A fitted model's guesses for materials that may not exist

We ran ML-r2SCAN+rVV10 with HSE06 band edges on single-layer MoSe₂/Ca₂N (remark: this method failed a lab check) and found that its n-type barrier height is 0.53 eV.
When single-layer Bi₂Se₃/VTe₂ is calculated with ML-r2SCAN+rVV10 with HSE06 band edges (remark: this method failed a lab check), the n-type barrier height is -0.43 eV.
We ran ML-r2SCAN+rVV10 with HSE06 band edges on single-layer MoS₂/ZrSiSe (remark: this method failed a lab check) and found that its n-type barrier height is 0.81 eV.
We ran ML-r2SCAN+rVV10 with HSE06 band edges on monolayer ZrS3 on TiN(100) (remark: this method failed a lab check) and found that its n-type barrier height is 0.15 eV.
When single-layer GaSe/Hf(0001) is calculated with ML-r2SCAN+rVV10 with HSE06 band edges (remark: this method failed a lab check), the n-type barrier height is 1.60 eV.
When single-layer ZrS₃/TiN(110) is calculated with ML-r2SCAN+rVV10 with HSE06 band edges (remark: this method failed a lab check), the n-type barrier height is 0.20 eV.
When single-layer BiOCl/Cr(100) is calculated with ML-r2SCAN+rVV10 with HSE06 band edges (remark: this method failed a lab check), the n-type barrier height is -0.39 eV.
We ran ML-r2SCAN+rVV10 with HSE06 band edges on single-layer SnS₂/Ti(101̄1) (remark: this method failed a lab check) and found that its n-type barrier height is 0.81 eV.
When single-layer WSi₂N₄/Ru(112̄0) is calculated with ML-r2SCAN+rVV10 with HSE06 band edges (remark: this method failed a lab check), the n-type barrier height is 0.57 eV.
When monolayer SnSe2 on VSe2 is calculated with ML-r2SCAN+rVV10 with HSE06 band edges (remark: this method failed a lab check), the n-type barrier height is 0.26 eV.
We ran ML-r2SCAN+rVV10 with HSE06 band edges on single-layer MoSe₂/ZrC(100) (remark: this method failed a lab check) and found that its n-type barrier height is 0.34 eV.
When monolayer PdS2 on Sn(101) is calculated with ML-r2SCAN+rVV10 with HSE06 band edges (remark: this method failed a lab check), the n-type barrier height is 0.49 eV.
We ran ML-r2SCAN+rVV10 with HSE06 band edges on single-layer SnSe/PtTe (remark: this method failed a lab check) and found that its n-type barrier height is 1.23 eV.
We ran ML-r2SCAN+rVV10 with HSE06 band edges on single-layer PtSe₂/Ag(100) (remark: this method failed a lab check) and found that its n-type barrier height is 0.75 eV.
We ran ML-r2SCAN+rVV10 with HSE06 band edges on single-layer Bi₂Te₃/Fe(110) (remark: this method failed a lab check) and found that its n-type barrier height is -0.71 eV.
We ran ML-r2SCAN+rVV10 with HSE06 band edges on single-layer h-BN/CoSi₂(110) (remark: this method failed a lab check) and found that its n-type barrier height is 3.56 eV.
When single-layer WSe₂/Ag(111) is calculated with ML-r2SCAN+rVV10 with HSE06 band edges (remark: this method failed a lab check), the n-type barrier height is 0.53 eV.
We ran ML-r2SCAN+rVV10 with HSE06 band edges on single-layer α-In₂Se₃ (tetrahedral In down)/PtTe₂ (remark: this method failed a lab check) and found that its n-type barrier height is 0.39 eV.
We ran ML-r2SCAN+rVV10 with HSE06 band edges on single-layer HfS₂/NiSi₂(111) (remark: this method failed a lab check) and found that its n-type barrier height is 0.35 eV.
We ran ML-r2SCAN+rVV10 with HSE06 band edges on single-layer PbI₂/W(111) (remark: this method failed a lab check) and found that its n-type barrier height is -0.32 eV.
We ran ML-r2SCAN+rVV10 with HSE06 band edges on single-layer ZrSe₃/Ga(010) (remark: this method failed a lab check) and found that its n-type barrier height is 0.27 eV.
When single-layer PbI₂/Ti₂CCl₂ is calculated with ML-r2SCAN+rVV10 with HSE06 band edges (remark: this method failed a lab check), the n-type barrier height is 0.56 eV.
We ran ML-r2SCAN+rVV10 with HSE06 band edges on single-layer ZrSe₃/NiSi₂(110) (remark: this method failed a lab check) and found that its n-type barrier height is 0.36 eV.
We ran ML-r2SCAN+rVV10 with HSE06 band edges on monolayer α-In2Se3 (octahedral In down) on Re(10-10) (remark: this method failed a lab check) and found that its n-type barrier height is 0.06 eV.
We ran ML-r2SCAN+rVV10 with HSE06 band edges on monolayer ZrS2 on TiSe2 (remark: this method failed a lab check) and found that its n-type barrier height is 0.48 eV.
We ran ML-r2SCAN+rVV10 with HSE06 band edges on single-layer ZrS₂/PtTe (remark: this method failed a lab check) and found that its n-type barrier height is 0.29 eV.
When single-layer MoSSe (S side down)/Al(111) is calculated with ML-r2SCAN+rVV10 with HSE06 band edges (remark: this method failed a lab check), the n-type barrier height is 0.28 eV.
We ran ML-r2SCAN+rVV10 with HSE06 band edges on single-layer Bi₂Se₃/Pb(111) (remark: this method failed a lab check) and found that its n-type barrier height is -0.84 eV.
We ran ML-r2SCAN+rVV10 with HSE06 band edges on single-layer ZrSe₂/Sb(011̄2) (remark: this method failed a lab check) and found that its n-type barrier height is 0.23 eV.
We ran ML-r2SCAN+rVV10 with HSE06 band edges on single-layer ZrS₂/NbC(100) (remark: this method failed a lab check) and found that its n-type barrier height is 0.31 eV.
When single-layer PdS₂/Sb(011̄2) is calculated with ML-r2SCAN+rVV10 with HSE06 band edges (remark: this method failed a lab check), the n-type barrier height is 0.48 eV.
We ran ML-r2SCAN+rVV10 with HSE06 band edges on single-layer PtTe₂/Pd(111) (remark: this method failed a lab check) and found that its n-type barrier height is 1.03 eV.